Machine-learning estimates, not calculations

estimated r²SCAN+rVV10 run on Pm-3n V3Si(100) on Fm-3m Cs2TeCl6(100) (remark: this method failed a lab check: work of separation) finished: work of separation = 0.65 J/m²
estimated r²SCAN+rVV10 run on P63/mmc LiO(10-10) on R-3m KErS2(10-14) finished: work of separation = 0.67 J/m²
estimated r²SCAN+rVV10 run on cubic YAg (100) on orthorhombic ZrO₂ (100) (remark: this method failed a lab check: work of separation) finished: work of separation = 2.99 J/m²
estimated r²SCAN+rVV10 run on Fm-3m Rh(111) on Pmmn TaNi3(001) finished: work of separation = 4.8 J/m²
estimated r²SCAN+rVV10 run on rhombohedral KLaO₂ (101̄4) on tetragonal WO₃ (001) finished: work of separation = 0.53 J/m²
estimated r²SCAN+rVV10 run on cubic Al (110) on orthorhombic LaFeO₃ (100) (remark: this method failed a lab check: work of separation) finished: work of separation = 1.83 J/m²
estimated r²SCAN+rVV10 run on orthorhombic TiB (001) on cubic RbCaF₃ (110) (remark: this method failed a lab check: work of separation) finished: work of separation = 1.38 J/m²
estimated r²SCAN+rVV10 run on rhombohedral Ca₂AsI (101̄4) on cubic GeTe (100) finished: work of separation = 0.57 J/m²
estimated r²SCAN+rVV10 run on orthorhombic SrNbO₃ (010) on cubic Cu₃TaS₄ (100) (remark: this method failed a lab check: work of separation) finished: work of separation = 1.64 J/m²
estimated r²SCAN+rVV10 run on Fd-3m LaNi2(110) on P63/mmc Ta3AlC2(0001) finished: work of separation = 3.87 J/m²
estimated r²SCAN+rVV10 run on Im-3m Ta(100) on Cmcm BaPd(010) finished: work of separation = 2 J/m²
estimated r²SCAN+rVV10 run on tetragonal Pt₂Si (100) on tetragonal CuAl₂ (101) finished: work of separation = 3.11 J/m²
estimated r²SCAN+rVV10 run on hexagonal TiB₂ (101̄1) on orthorhombic Au₂O₃ (100) (remark: this method failed a lab check: work of separation) finished: work of separation = 4.34 J/m²
estimated r²SCAN+rVV10 run on wurtzite-type AlN (101̄0) covered by Y (0001) (remark: this method failed its lab check) finished: work of separation = 2.65 J/m²
estimated r²SCAN+rVV10 run on Cmc21 MoP2(010) on P6/mmm TiB2(0001) finished: work of separation = 3.95 J/m²
estimated r²SCAN+rVV10 run on cubic YMg (110) on rhombohedral Bi₄Se₃ (0001) finished: work of separation = 2.34 J/m²
estimated r²SCAN+rVV10 run on orthorhombic AlInN₂ (100) [wurtzite (11-20)] on tetragonal ZrO₂ (100) finished: work of separation = 1.93 J/m²
estimated r²SCAN+rVV10 run on tetragonal FePt (001) on cubic TbAs (100) finished: work of separation = 2.76 J/m²
estimated r²SCAN+rVV10 run on monoclinic HfS₃ (001) on hexagonal BaAl₂O₄ (0001) finished: work of separation = 0.39 J/m²
estimated r²SCAN+rVV10 run on cubic GaSb (110) on cubic ZrCoBi (110) finished: work of separation = 2.16 J/m²
estimated r²SCAN+rVV10 run on Ca-ended orthorhombic perovskite-type CaTiO₃ (010) covered by Ti (0001) (remark: this method failed a lab check: a work of adhesion's change between two substrates) finished: work of separation = 1.86 J/m²
estimated r²SCAN+rVV10 run on I41/amd Sn(100) on Fdd2 Ba3P4(110) (remark: this method failed a lab check: work of separation) finished: work of separation = 0.71 J/m²
estimated r²SCAN+rVV10 run on X1 oxyorthosilicate-type La₂SiO₅ (1̄01) covered by La (111) (remark: this method failed a lab check: a work of adhesion's change between two substrates) finished: work of separation = 1.22 J/m²
estimated r²SCAN+rVV10 run on P21/c LaTaO4(001) on Fm-3m BaF2(111) finished: work of separation = 0.9 J/m²